{"compound": "Zn8Ge4Si4BiP15", "space_group": "P1", "method": "ML-r2SCAN", "modulus of rigidity (G) [GPa]": 53}